A fitted model's guesses for materials that may not exist.

Task: estimate the ML-r2SCAN meta-GGA result for Sr3Ca3Sc8O16 in No. 38.
Answer: shear elastic modulus 87 GPa